Surrogate-model predictions

| formula | functional | remark | ideal work of separation [J m-2] |
|---|---|---|---|
| scheelite-type CaZnF4(001)/rhombohedral NdAlO3(10-14) | surrogate r2SCAN+rVV10 | - | 1.6 |
| hexagonal ZnO(10-10)/orthorhombic Sr2Ge(001) | surrogate r2SCAN+rVV10 | - | 1.6 |
| hexagonal Zr5Ge3(10-10)/cubic ZrRu(110) | surrogate r2SCAN+rVV10 | - | 4 |
| cubic LaSe(100)/hexagonal Nb4AlC3(0001) | surrogate r2SCAN+rVV10 | - | 1.8 |
| body-centered cubic W(110)/B3 AlSb(100) | surrogate r2SCAN+rVV10 | this method failed a lab check: work of separation | 3 |
| orthorhombic ZrGeTe4(010)/tetragonal CuInS2(110) | surrogate r2SCAN+rVV10 | - | 0.3 |
| C2/m Ni3Sn4(100) on Fm-3m LiBr(110) | surrogate r2SCAN+rVV10 | this method failed a lab check: work of separation | 1 |
| TiAl3-type NbGa3(101)/cubic Li2Se(111) | surrogate r2SCAN+rVV10 | this method failed a lab check: work of separation | 0.8 |
| Sr(001)/Co2Si-structured Ni2Si(100) | surrogate r2SCAN+rVV10 | this method has passed no lab check, and failed one on pairs that react | 2.1 |
| MgCu2-type HfMo2(111)/cubic LaZn(111) | surrogate r2SCAN+rVV10 | - | 3.8 |
| monoclinic TaSb2(001)/orthorhombic Cu3Sn(100) | surrogate r2SCAN+rVV10 | - | 2.3 |